Output of a DFT surrogate for real and hypothetical materials (not calculations):

With ML-DFT-HSE06, we obtain for SnTa2O6 (C2/c) an estimated band gap of 3.07 eV.
With ML-HSE06 + SOC, we obtain for the SiGe (Ge fraction 0.46875)/AlGaAs (Al fraction 0.6875) heterojunction, (110) orientation, at the in-plane lattice constant of Ge (remark: this method failed a lab check) a hole barrier from the first layer into the second of 0.64 eV.
Calculations on interstitial aluminum diffusion in trigonal Ag2Al3 (P-3m1) (path: the easiest) with ML-r2SCAN on a learned potential's paths yield a migration barrier of 0.31 eV.
With ML-DFT-r2SCAN, we obtain for the amorphous SiO2/HfO2 interface modified by an oxide layer of 75 at.% Na and 25 at.% Dy on a cation basis (remark: a learned potential made the glass; this method failed a lab check; the HfO2 is largely crystalline) a threshold shift of -1.351 V.
Calculations on Si on Se's site in ZrSe2 (P-3m1) (in the growth that favours it most) with ML-r2SCAN+rVV10 with HSE06 band edges (remark: further charges may be stable) yield a formation energy with Fermi level in mid gap of 2.44 eV.
Calculations on amorphous Hf62Ti26Si12 oxide with ML-r2SCAN+rVV10 (remark: a learned potential made the glass) yield a density of 7.25 g/cm³.
Calculations on LaAl0.75Sc0.25O3/PbSnO3 on LaAlO3(001) with an ML model of a dielectric-dependent hybrid + SOC (remark: this method failed a lab check) yield an electron barrier from the first layer into the second of -2.07 eV.
With ML-DFT-HSE06, we obtain for NaLiTbSmTe4 (C2/c) (remark: 4f levels left out) an estimated band gap of 1.59 eV.
Calculations on the BaSn0.25Ti0.75O3/K0.5Ag0.5Ta0.75Sb0.25O3 heterojunction, (001) orientation, at the in-plane lattice constant of KNbO3 with an ML model of a dielectric-dependent hybrid + SOC (remark: this method failed a lab check) yield a hole barrier from the first layer into the second of 0.04 eV.
With ML-DFT-r2SCAN, we obtain for hexagonal LaTi5VPd5Rh (P6_3mc) an estimated band gap of 0.00 eV.
With an ML model of the study of adsorption in HSE06+D4 (starting from r2SCAN's structures), we obtain for the (110) surface of tetragonal Ta3Pb (P4_2/n) an adsorption energy of H by HSE06+D4 of -1.04 eV.
With ML-r2SCAN+U, with HSE06's ε∞, we obtain for GdLuTiCu4B6O18 (P-1) a static dielectric constant of 11.3.